Approximate values from a learned model for real and hypothetical materials (not simulated directly):

When hexagonal BaMnH₉ (P6₃/mmc, #194) is calculated with ML-r²SCAN, the hole mass (along c) is 2.90 m_e.

We ran ML-r²SCAN on PaO2F (Cc) and found that its hole mass (along c) is 1.52 m_e.

We ran ML-r²SCAN+rVV10 on orthorhombic ordered TlI₀.₂₅Br₀.₇₅ (Cmmm, #65) and found that its hole mass (along c) is 0.32 m_e.

When rhombohedral Li₃(CO₃)F (R3̄c, #167) is calculated with ML-r²SCAN, the hole mass (along c) is 6.7 m_e.

When orthorhombic NaYb(ZrO₃)₂ (Pmc2₁, #26) is calculated with ML-r²SCAN, the hole mass (along c) is 9.3 m_e.

When La5Gd3O12 (I212121) is calculated with ML-r²SCAN, the hole mass (along c) is 4.7 m_e.

We ran ML-r²SCAN+rVV10 on tetragonal C₁₂H₁₄N₆Ni (I4/m, #87) and found that its hole mass (along c) is 5.1 m_e.

When La4MnSi3O13 (P63) is calculated with ML-r²SCAN+U, the hole mass (along c) is 11.0 m_e.

We ran ML-r²SCAN+U on monoclinic Hf₃Ta₂O₇ (C2, #5) and found that its hole mass (along c) is 1.15 m_e.

We ran ML-r²SCAN on rhombohedral K₃La₂Sc₃O₉ (R3̄m, #166) and found that its hole mass (along c) is 10.5 m_e.

We ran ML-r²SCAN+rVV10 on BaGa2Se2S2 (Cccm) and found that its hole mass (along c) is 1.31 m_e.

When monoclinic Ra₁₀H₁₂N₆O (C2/c, #15) is calculated with ML-r²SCAN+rVV10, the hole mass (along c) is 2.65 m_e.

We ran ML-r²SCAN on Ba5As2OS (Cmc21) and found that its hole mass (along c) is 0.82 m_e.

When CsZn2GaFe4O10 (R3) is calculated with ML-r²SCAN+U, the hole mass (along c) is 9.2 m_e.

We ran ML-r²SCAN on GeTcO3 (Imma) and found that its hole mass (along c) is 1.88 m_e.

We ran ML-r²SCAN+U on monoclinic MgCr₄NiF₁₆ (C2/c, #15) and found that its hole mass (along c) is 16.9 m_e.